Machine-learning estimates, not calculations

With estimated HSE06, we obtain for a strontium–cadmium defect pair (Sr_Hf–Cd_Hf) in baddeleyite-type hafnium oxide a binding energy for (Cd_Hf–Sr_Hf)^{-1} from Cd_Hf^{-1} + Sr_Hf^{0} (> 0 is attractive) of 1.19 eV.

Calculations on As on N's site next to interstitial Ni in wurtzite GaN (space group P63mc) with ML-estimated HSE06 yield a binding energy for neutral pair from neutral constituents (> 0 is attractive) of 0.29 eV.

Calculations on Li migration by the vacancy mechanism in Al2O3 (space group R-3c) (corundum, on Al's site, paired with a vacancy of Al, charge -5) with ML-predicted r2SCAN yield a migration barrier of 2.16 eV.